Machine-learning estimates for real and hypothetical materials.

[ML-r2SCAN with HSE06 band edges] copper cadmium germanium sulfide (Pmn2₁, orthorhombic), Al_Ge defect (remark: further charges may be stable): transition level above valence band (0/-1) = 0.08 eV
[ML-DFT-HSE06] Y4Cd3Pd2F26 (Fdd2), F vacancy (remark: further charges may be stable): transition level above valence band (0/-1) = 3.87 eV
[ML-r2SCAN with HSE06 band edges] cubic perovskite caesium magnesium fluoride, Cs_Mg defect (remark: further charges may be stable): transition level above valence band (0/-1) = 3.19 eV
[ML-r2SCAN with HSE06 band edges] walstromite (BaCa₂Si₃O₉), Ga_Si defect (remark: further charges may be stable): transition level above valence band (0/-1) = 1.50 eV
[ML-r2SCAN with HSE06 band edges] Ca₂NiN₂ (I4/mmm, tetragonal), Li_Ca defect (remark: further charges may be stable): transition level above valence band (0/-1) = 0.22 eV
[ML-DD-RSH-CAM] Zn₂Si₂SbP₃ (C2, monoclinic), Se_P defect (remark: further charges may be stable): transition level above valence band (0/-1) = 1.58 eV
[ML-DFT-HSE06] SiS2 (P21/c), Al on Si's site (remark: further charges may be stable): transition level above valence band (0/-1) = 0.76 eV
[ML-r2SCAN with HSE06 band edges] Na2MgSi5O12 (P2/c), Al on Si's site (remark: further charges may be stable): transition level above valence band (0/-1) = 1.70 eV
[ML-DFT-HSE06] Cu₂HgSiTe₃S (Cm, monoclinic), Al_Si defect (remark: further charges may be stable): transition level above valence band (0/-1) = 0.03 eV
[ML-r2SCAN+rVV10 with HSE06 band edges] magnesium telluride (P6₃mc, hexagonal), Li_Mg defect (remark: further charges may be stable): transition level above valence band (0/-1) = 0.73 eV
[ML-r2SCAN+rVV10 with HSE06 band edges] potassium tetrathiomolybdate(VI) (Pnma, orthorhombic), V_K defect (remark: further charges may be stable): transition level above valence band (0/-1) = 0.56 eV
[ML-DFT-HSE06] RhSbS₃ (Pnma, orthorhombic), As_S defect (remark: further charges may be stable): transition level above valence band (0/-1) = 0.04 eV